Predictions of a model fitted to DFT for real and hypothetical materials (not simulated directly)

We ran ML-DFT (r2SCAN) on Y₃Cu₃Ga₈(11-2) surface (space group C2/m) and found that its *CO adsorption energy ΔE from r2SCAN is -1.08 eV.